{"formula": "Hf2Ni2Si3", "sg": "Fmmm", "xc": "ML-r2SCAN meta-GGA", "interband ε2 (2 eV)": 19.9}
{"formula": "Cr6CoNi2Pd3S8O16", "sg": "P-6", "xc": "ML-r2SCAN+rVV10", "interband ε2 (2 eV)": 4.47}